Machine-learned estimates follow: all values approximate what the named method would give, and none is a calculation or measurement. Some random noise has been added.

Density functional theory with ML-estimated r2SCAN puts the relaxed separation work for the Pt3Sn (111)/V-terminated VB2 (0001) boundary decorated with 6.0e14 B atoms per square centimetre (remark: not checked against measurements) at 4.3 J/m2.
The short answer is that the ML-estimated HSE06 complex binding energy (neutral defects, isolated defects minus complex) for substitutional Y neighboring substitutional La (YSi–LaSi) in Si is 2.4 eV.
This section concerns diamond-cubic germanium (Fd$\bar{3}$m, No. 227) containing an interstitial Nb atom attached to a vacancy decorated with one Mg on adjacent substitutional sites (remark: all defects neutral), whose incremental interstitial binding energy in ML-estimated HSE06 is 2.3 eV.
When the vacancy-centred SSe2V cluster in germanium is treated with ML-estimated HSE06, the total binding energy (energy released on assembling the neutral cluster from isolated neutral defects) is 6.2 eV.
Question: For Sb_C-H_C in 3C-silicon carbide (F4̄3m, no. 216), what is the complex binding energy for neutral pair from neutral constituents (energy cost of separating the pair) in ML-estimated HSE06? Answer: 3.41 eV.
